HfN(001) (rock salt structure)–V(110) interface | ML-r²SCAN+rVV10 (remark: this method failed a lab check) | separation work 3.55 J m⁻²
Y8Se9S3 (P4/mnc) | ML-r²SCAN+rVV10 | bulk modulus 71 GPa
Ba3Er2Ta2Cr3O17 (Cm) | ML-r²SCAN+U (remark: without LO-TO splitting) | highest optical phonon frequency at Γ 839 cm^-1
1L-WS2–Be0.8Ti0.2O1.2 interface | ML-r²SCAN with hybrid band edges (remark: a learned potential made the glass; this method failed a lab check) | conduction band offset (CBO, Be0.8Ti0.2O1.2 relative to WS2) 1.68 eV
chalcopyrite-ordered GaInAs2, As_Ga center | ML-DD-RSH-CAM (remark: further charges may be stable) | (+1/0) defect level above the top of the valence band 0.75 eV
Cu(I) alloy at 750 K | ML-r²SCAN | grain boundary segregation free energy -1.27 eV
HfMoO4 (P422) | ML-r²SCAN+U | bulk modulus 234 GPa
CdS(000-1)/PdSn interface | ML-r²SCAN | interfacial energy γ 0.85 J m⁻²
NiSc2O5 (P-1) | ML-r²SCAN+U | formation enthalpy -2.67 eV atom⁻¹
Sn5Sb4Te (Immm), Va_Te× center, in the tellurium-rich limit | ML-r²SCAN+rVV10 | formation enthalpy 1.56 eV
FeInReO6 (P-421m), (211) surface | ML-r²SCAN | surface formation energy 0.85 J m⁻²
GaN(000-1)/PdCoO2 interface | ML-r²SCAN | interfacial energy γ -1.70 J m⁻²